Estimates for ideal, clean interfaces

Q: What does ML-estimated r²SCAN+rVV10 give for Fm-3m Ag(111) on Fd-3m Ge(111) (remark: this method failed a lab check: work of separation)?
A: The W_sep is 1.92 J m-2.

Q: What does ML-estimated r²SCAN+rVV10 give for C2/m Ni3Sn4(100) on Fd-3m Ge(100) (remark: this method failed a lab check: work of separation)?
A: The W_sep is 2.45 J m-2.

Task: estimate the ML-estimated r²SCAN+rVV10 result for an Ir2P(111) (Fm-3m)/Pt3Ge2(100) (Pnma) junction.
Answer: W_sep 3.44 J m-2

Task: estimate the ML-estimated r²SCAN+rVV10 result for the W(110)/rock salt-type VN(110) interface (remark: this method has passed no lab check, and failed one on pairs that react).
Answer: W_sep 4.5 J m-2

Q: What does ML-estimated r²SCAN+rVV10 give for a Ni3S2(10-11) (R32)/CsPbBr3(110) (Pm-3m) junction (remark: this method failed a lab check: work of separation)?
A: The W_sep is 0.38 J m-2.

Task: estimate the ML-estimated r²SCAN+rVV10 result for Au(111) on MgSiN2(100) (β-NaFeO2 structure) (remark: this method failed its lab check).
Answer: W_sep 1.39 J m-2

Task: estimate the ML-estimated r²SCAN+rVV10 result for a Cu3TaSe4(110) (P-43m)/InF3(01-12) (R-3c) junction.
Answer: W_sep 0.57 J m-2

Q: What does ML-estimated r²SCAN+rVV10 give for a Cr5B3(112) (I4/mcm)/FeNi(001) (P4/mmm) junction?
A: The W_sep is 5.33 J m-2.

Task: estimate the ML-estimated r²SCAN+rVV10 result for Im-3m W(110) on Fm-3m SrPo(100) (remark: this method failed a lab check: work of separation).
Answer: W_sep 1.28 J m-2

Task: estimate the ML-estimated r²SCAN+rVV10 result for Pmmn Ag3Sn(001) on P6/mmm HfB2(10-11).
Answer: W_sep 2.08 J m-2

Q: What does ML-estimated r²SCAN+rVV10 give for a LaSeF(10-10) (P63/mmc)/BiFeO3(11-20) (R3c) junction?
A: The W_sep is 0.83 J m-2.

Q: What does ML-estimated r²SCAN+rVV10 give for a ScNiSb(110) (F-43m)/InF3(10-14) (R-3c) junction?
A: The W_sep is 2.32 J m-2.

Task: estimate the ML-estimated r²SCAN+rVV10 result for a MnAl(001) (P4/mmm)/NdS(100) (Fm-3m) junction.
Answer: W_sep 2.06 J m-2

Q: What does ML-estimated r²SCAN+rVV10 give for Fm-3m HoAs(100) on P4/nmm Ta2Se(001)?
A: The W_sep is 0.57 J m-2.

Q: What does ML-estimated r²SCAN+rVV10 give for P4/mmm MnGa(001) on I4/mmm NbGa3(101)?
A: The W_sep is 3.44 J m-2.

Q: What does ML-estimated r²SCAN+rVV10 give for a FeNi(001) (P4/mmm)/RuGa2(010) (Fddd) junction (remark: this method failed a lab check: work of separation)?
A: The W_sep is 3.45 J m-2.

Q: What does ML-estimated r²SCAN+rVV10 give for the Re(0001)/zircon-type YPO4(100) interface (remark: this method failed a lab check: a work of adhesion's change between two substrates)?
A: The W_sep is 0.87 J m-2.

Q: What does ML-estimated r²SCAN+rVV10 give for F-43m AlSb(111)B on P63/mmc Al5C3N(0001)?
A: The W_sep is 0.8 J m-2.

Q: What does ML-estimated r²SCAN+rVV10 give for a Pt2Si(101) (I4/mmm)/LaSn3(100) (Pm-3m) junction?
A: The W_sep is 2.46 J m-2.

Q: What does ML-estimated r²SCAN+rVV10 give for a Ti3AlN(111) (Pm-3m)/Cu2O(111) (Pn-3m) junction (remark: this method failed a lab check: work of separation)?
A: The W_sep is 4.3 J m-2.

Q: What does ML-estimated r²SCAN+rVV10 give for an YNi2(111) (Fd-3m)/Dy(0001) (P63/mmc) junction?
A: The W_sep is 2.8 J m-2.

Q: What does ML-estimated r²SCAN+rVV10 give for C2/m MgV2O6(001) on Pnna BiNbO4(110)?
A: The W_sep is 1.33 J m-2.

Task: estimate the ML-estimated r²SCAN+rVV10 result for a Hf3Si2(110) (P4/mbm)/RuGa2(111) (Fddd) junction (remark: this method failed a lab check: work of separation).
Answer: W_sep 3.57 J m-2

Q: What does ML-estimated r²SCAN+rVV10 give for a VH2(110) (Fm-3m)/CuSe2(010) (Pnnm) junction?
A: The W_sep is 1.46 J m-2.